Output of a DFT surrogate for materials that may not exist (not simulated directly)

ML-r2SCAN run on CaHfAsP in R3m finished: reflectance (550 nm) = 43.4 %